Estimates for ideal, clean interfaces

VIr3(110) [Pm-3m]/LaN(100) [Fm-3m] interface by surrogate r2SCAN+rVV10 (remark: this method failed a lab check: work of separation) => W_sep 3.32 J/m^2
HoTl(110) [Pm-3m]/LiBr(100) [Fm-3m] interface by surrogate r2SCAN+rVV10 (remark: this method failed a lab check: work of separation) => W_sep 0.41 J/m^2